amorphous Si68Ta32 oxynitride with 12% N by ML-r²SCAN (remark: a learned potential made the glass) → predicted gap with tail states 2.92 eV
a-Ge$_{7}$As$_{19}$Te$_{13}$Se$_{61}$ by ML-r2SCAN+D3 (remark: a learned potential made the glass) → predicted gap without tail states 1.52 eV
a-Si$_{0.8}$Sr$_{0.14}$Mg$_{0.06}$O$_{1.447}$N$_{0.236}$ by ML-HSE06 (remark: a learned potential made the glass) → predicted gap with tail states 4.70 eV
a-(Al$_{2}$O$_{3}$)$_{0.37}$(Ga$_{2}$O$_{3}$)$_{0.32}$(Y$_{2}$O$_{3}$)$_{0.31}$ by ML-HSE06 (remark: a learned potential made the glass) → predicted gap with tail states 4.85 eV